A fitted model's guesses for known or invented materials

At the ML-r²SCAN level, CaY4Se7 (space group C222) (remark: without LO-TO splitting) shows a highest zone-center phonon of 240 cm-1.
At the ML-r2SCAN+D4 level, Rb2BaOs2O7 (space group I4/mmm) (remark: without LO-TO splitting) shows a highest zone-center phonon of 717 cm-1.
At the ML-r2SCAN+rVV10 level, Cu2HgSiS3Se (space group Cm) (remark: without LO-TO splitting) shows a highest zone-center phonon of 499 cm-1.
According to ML-r²SCAN, K2U3Te4O18 (space group P-1) (remark: without LO-TO splitting) has a highest zone-center phonon of 857 cm-1.
According to ML-r2SCAN+rVV10, In2TiP (space group P2_1/m) (remark: without LO-TO splitting) has a highest zone-center phonon of 372 cm-1.
According to ML-r2SCAN+rVV10, Rb3NbTeS3 (space group F-43m) (remark: without LO-TO splitting) has a highest zone-center phonon of 428 cm-1.
At the ML-r2SCAN+U level, ZnPdF6 (space group P-31c) (remark: without LO-TO splitting) shows a highest zone-center phonon of 624 cm-1.
At the ML-r2SCAN+U level, NaCo(SeO4)F·2H2O (space group P21/m) (remark: without LO-TO splitting) shows a highest zone-center phonon of 3775 cm-1.
According to ML-r²SCAN, Mg3Ga2S6 (space group R3) (remark: without LO-TO splitting) has a highest zone-center phonon of 407 cm-1.
According to ML-r2SCAN+rVV10, AuCl (space group I4_1/amd) (remark: without LO-TO splitting) has a highest zone-center phonon of 317 cm-1.
According to ML-r2SCAN+rVV10, BiInS3 (space group P2_1/m) (remark: without LO-TO splitting) has a highest zone-center phonon of 313 cm-1.
At the ML-r2SCAN+rVV10 level, Y3ZnBi5 (space group P31m) (remark: without LO-TO splitting) shows a highest zone-center phonon of 172 cm-1.